Estimated by a model fitted to DFT

| formula | symmetry | system | theory | remark | result |
|---|---|---|---|---|---|
| HfZrO4 | Pc | Mg on Zr's site next to P on Hf's site, an ordered alloy | surrogate HSE06 | shallow levels aren't counted | -1/-3 transition level relative to the CBM (downward) 1.03 eV |
| h-BN | P63/mmc | Re_B-Ti_B complex | ML-predicted HSE06 | shallow levels aren't counted | transition level below conduction band (+2/+1) 3.79 eV |
| wurtzite GaN | - | single Y atom replacing Ga adjacent to substitutional C on the N site | ML-HSE06 | shallow levels aren't counted | +5/+3 thermodynamic level below the CBM 3.17 eV |
| rutile GeO2 | P42/mnm | nearest-neighbor pair of a N_i interstitial and a Fe_Ge substitution | estimated HSE06 | shallow levels aren't counted | transition level below conduction band (0/-1) 1.4 eV |
| fluorite CaF2 | - | C on the F sublattice immediately neighbouring the O_i defect | ML-estimated HSE06 | shallow levels aren't counted | 0/-1 level below the conduction band minimum 3.8 eV |
| silicon | - | 1NN complex of a single H interstitial with an interstitial Na atom | estimated HSE06 | shallow levels aren't counted | depth of the +2/0 level below the CBM 1 eV |
| monoclinic ZrO2 | - | Sb on Zr's site next to interstitial O | ML-HSE06 | shallow levels aren't counted | energy of the -1/-3 transition below the conduction band bottom 1.38 eV |
| monoclinic HfO2 | - | interstitial Cu next to interstitial Fe | surrogate HSE06 | shallow levels aren't counted | ε(+1/-1) measured down from the conduction band edge 0.92 eV |
| zinc-blende ZnSe | - | Nb_Zn-W_Zn pair | ML-predicted HSE06 | shallow levels aren't counted | +2/+1 transition level relative to the CBM (downward) 1.27 eV |
| wurtzite AlN | P63mc | nearest-neighbor pair of an extra, interstitial nickel atom and zirconium in place of one aluminum atom | ML-HSE06 | shallow levels aren't counted | +1/0 level below the conduction band minimum 1.29 eV |
| 3C-SiC | F-43m | nearest-neighbor pair of interstitial Na and a Cl_C substitution | ML-predicted HSE06 | shallow levels aren't counted | transition level below conduction band (+3/+2) 1.19 eV |
| zircon, ZrSiO4 | - | Y on Zr's site next to interstitial Cu | ML-HSE06 | shallow levels aren't counted | E_C − ε(0/-2) 0.71 eV |
| cubic Y2O3 | Ia-3 | V_Y-Mn_i pair | ML-predicted HSE06 | shallow levels aren't counted | CBM-referenced depth of ε(0/-1) 2.92 eV |
| corundum (Al2O3) | - | carbon substituting for aluminum next to iron replacing an aluminum atom | ML-estimated HSE06 | shallow levels aren't counted | ε(0/-1) measured down from the conduction band edge 3.15 eV |
| Ge-I | - | nearest-neighbor pair of a lithium interstitial and sulfur in place of one germanium atom | ML-estimated HSE06 | shallow levels aren't counted | +1/-1 transition level relative to the CBM (downward) 0.02 eV |
| rock-salt MgO | - | C at a site normally held by O and an interstitial Cu atom on neighbouring sites | ML-HSE06 | shallow levels aren't counted | ε(+6/+5) measured down from the conduction band edge 5.81 eV |